Output of a DFT surrogate for materials that may not exist (not first-principles results):

Task: estimate the ML-r²SCAN+D3 result for Ge–Si–Te–S glass (39 at.% Ge, 17 at.% Si, 28 at.% Te and 16 at.% S) (remark: a learned potential made the glass).
Answer: predicted gap without tail states 1.22 eV